Properties predicted by machine learning for possibly hypothetical materials

Q: What does ML-r²SCAN+rVV10 with HSE06 band edges give for I-43d Bi4Ge3O12(110) on F-43m CdSe(110), fit 2?
A: The valence band step from the substrate to the film is -1.40 eV.

Task: estimate the ML-r²SCAN result for a (010)-oriented surface of CdSbO2Cl [Cmcm].
Answer: IP 6.55 eV

Task: estimate the ML-r²SCAN with HSE06 band edges result for a Zr2Rh/InGaP2(001) stack (remark: this method failed a lab check).
Answer: electron Schottky barrier 0.68 eV

Q: What does ML-r²SCAN with HSE06 band edges give for Mg substituting for Al (Mg_{Al}) in Ag2InAlO4 [P-3m1] (remark: further charges may be stable)?
A: The E(0/-) - E_VBM is 0.29 eV.